Neural-network predictions for known or invented materials.

Calculations on trigonal Zr2Ni6B (P-3m1, no. 164) with ML-DFT (r2SCAN) yield a small-sphere absorption in water over the 400–700 nm range of 11.9 μm²/μm³. With ML-r2SCAN + SOC, we obtain for rhombohedral CsLi3(NO3)4 (R32, no. 155) a spin splitting ΔEVB of 0.30 meV.